Estimates for ideal, clean interfaces

With ML-predicted r²SCAN+rVV10, we obtain for the hexagonal scandium diboride (11-20)/WC-type zirconium monotelluride (10-11) interface an interface separation energy of 3 J m-2.
With ML-predicted r²SCAN+rVV10, we obtain for the tetragonal dititanium nitride (111)/bcc lithium(100) interface an interface separation energy of 1.8 J m-2.
Calculations on the orthorhombic Pd3B(110)/tetragonal PdHg(101) interface with ML-predicted r²SCAN+rVV10 yield an interface separation energy of 2.7 J m-2.
Calculations on R-3m PdCoO2(01-12) on F-43m AlSb(110) with ML-predicted r²SCAN+rVV10 (remark: this method failed a lab check: work of separation) yield an interface separation energy of 1.9 J m-2.
Calculations on the pentamolybdenum trisilicide (101) (W5Si3 type)–scandium(0001) interface with ML-predicted r²SCAN+rVV10 (remark: this method has passed no lab check, and failed one on pairs that react) yield a work of interfacial separation per unit area of 4 J m-2.
Calculations on the ruthenium diboride (210) (ruthenium diboride type)–cobalt(0001) interface with ML-predicted r²SCAN+rVV10 (remark: this method has passed no lab check, and failed one on pairs that react) yield a work of interfacial separation per unit area of 3.9 J m-2.
With ML-predicted r²SCAN+rVV10, we obtain for the L-Mg2NF(001)/rhombohedral thallium bismuth sulfide (0001) interface an interface separation energy of 0.3 J m-2.
With ML-predicted r²SCAN+rVV10, we obtain for Pm-3m Ti3AlN(111) on Pn-3m Cu2O(111) (remark: this method failed a lab check: work of separation) an interface separation energy of 4.3 J m-2.
Calculations on the cubic zirconium carbide (100)/cubic copper(I) iodide (110) interface with ML-predicted r²SCAN+rVV10 (remark: this method failed a lab check: work of separation) yield an interface separation energy of 1 J m-2.
With ML-predicted r²SCAN+rVV10, we obtain for the rhombohedral Ba2BiSbO6(10-11)/cuprite cuprous oxide (111) interface an interface separation energy of 1.1 J m-2.
With ML-predicted r²SCAN+rVV10, we obtain for the tetragonal CoPt(101)/orthorhombic LaRh(010) interface an interface separation energy of 2.8 J m-2.
Calculations on P63/mmc Ru(10-11) on R-3m KLaO2(0001) with ML-predicted r²SCAN+rVV10 (remark: this method failed a lab check: work of separation) yield an interface separation energy of 0.6 J m-2.
Calculations on the lanthanum scandate (001) (orthorhombic perovskite type)–indium(101) interface with ML-predicted r²SCAN+rVV10 (remark: this method failed a lab check: a work of adhesion's change between two substrates) yield a work of interfacial separation per unit area of 0.8 J m-2.
With ML-predicted r²SCAN+rVV10, we obtain for the rhombohedral antimony(0001)/cubic cadmium selenide (111)A interface (remark: this method failed a lab check: work of separation) an interface separation energy of 0.4 J m-2.
Calculations on Cmc21 MoP2(010) on Pnma GaO2H(100) with ML-predicted r²SCAN+rVV10 (remark: this method failed a lab check: work of separation) yield an interface separation energy of 0.2 J m-2.
Calculations on the orthorhombic nickel germanide (001)/hexagonal cobalt(10-10) interface with ML-predicted r²SCAN+rVV10 yield an interface separation energy of 3.1 J m-2.